formula  symmetry  method  remark  bandgap (r2SCAN, SOC not included) [eV]
BiGaO3  Pna21  ML-DFT-r2SCAN  -  3.54
S20H14N4O4  P-1  ML-DFT-r2SCAN  -  2.15
BaHg2P2  P-3m1  ML-DFT-r2SCAN  -  0.17
CeO8Th3  P-1  ML-DFT-r2SCAN  -  2.29
CsLi2Si2Sb3  P21/c  ML-DFT-r2SCAN  -  1.06
potassium neodymium tungstate (KNdW2O8)  C2/m  ML-DFT-r2SCAN  4f levels left out  4.11
AgErTe2  P3m1  ML-DFT-r2SCAN  4f levels left out  1.38
B2NbO6Tl  Imm2  ML-DFT-r2SCAN  -  3.81
K3Ge2SnCl9  P-1  ML-DFT-r2SCAN  -  2.84
F6Rb2TlY  P21/c  ML-DFT-r2SCAN  -  5.28
Cl2CsRb  R-3m  ML-DFT-r2SCAN  -  5.60
Ac2F8KRb  Pmmm  ML-DFT-r2SCAN  -  7.17
C8H8Cl2CuNO2  P-1  ML-DFT-r2SCAN  -  1.34
O8SiSrV2  C2/m  ML-DFT-r2SCAN  -  3.30
AlLiN8Si3W2  Cm  ML-DFT-r2SCAN  -  1.88
Cl2IIn  P-1  ML-DFT-r2SCAN  -  2.79
B17H17Se2  P-1  ML-DFT-r2SCAN  -  3.38
CoLi2N2SbTh2  P-1  ML-DFT-r2SCAN  -  0.49
C13H22O2  P21  ML-DFT-r2SCAN  -  4.76
Nb3O8Tl  P-3  ML-DFT-r2SCAN  -  2.75
CaF4Sn  P1  ML-DFT-r2SCAN  -  3.88
H3KLi2S3  P21/m  ML-DFT-r2SCAN  -  4.16
AsF6H  C2/m  ML-DFT-r2SCAN  -  6.09
MgO12Si4Zn3  P1  ML-DFT-r2SCAN  -  4.27
Cs9K3S2F8  P63mc  ML-DFT-r2SCAN  -  2.43
scandium oxyiodide (ScOI)  Pmmn  ML-DFT-r2SCAN  -  2.86
FrO4Tc  I41/a  ML-DFT-r2SCAN  -  3.86
K2SnS4  C2/m  ML-DFT-r2SCAN  -  2.08
OSe2SiTl2  C2/m  ML-DFT-r2SCAN  -  1.79
Mg3P5Si3  R-3m  ML-DFT-r2SCAN  -  0.87
BrClH8O3Si6  P21/c  ML-DFT-r2SCAN  -  4.07
B3Ba6Br2ClO9  P2/c  ML-DFT-r2SCAN  -  4.68